However they are worded, all statements below give machine-learned estimates of the named method's results, not calculations or measurements. Some random noise has been added.

System: a defect pair of a substitutional N dopant and a substitutional Zr dopant in germanium (Ge); functional: estimated hybrid DFT (HSE06); binding energy (positive if they attract) (between neutral defects): 2.80 eV.
With the estimated hybrid DFT (HSE06) functional, the binding energy (positive if they attract) (between neutral defects) for the complex formed by a Sb monovacancy and Ti in an interstitial position (V_Sb–Ti_i) in zinc-blende gallium antimonide works out to 2.2 eV.
Estimated hybrid DFT (HSE06) association energy for neutral defects (positive means attraction) for a pair made of Mg on the Ti site and the Sc interstitial (Mg_{Ti}–Sc_{i}) in anatase titanium dioxide (I4_1/amd, tetragonal): about 4.81 eV.
In this work, the E$_{bind}$ (energy released on pairing) for neutral defects for interstitial Al neighboring interstitial Hf in β-silicon nitride (#176) at the estimated hybrid DFT (HSE06) level is 1.6 eV.
Within estimated r2SCAN+rVV10, the relaxed interfacial work of separation for the Ag(111)/Ti-terminated Ti5Si3(0001) boundary decorated with fluorine at a coverage of 0.43 ML (remark: this method has passed no lab check, and failed one on pairs that react) comes to about 1.28 J m⁻².
For the segregation energy (dopant energy at the best interface site minus that inside the semiconductor) of the Pd5In3/Si(111) interface with an extra manganese atom between lattice sites (remark: an idealized interface), estimated DFT (r2SCAN) yields -1.8 eV.
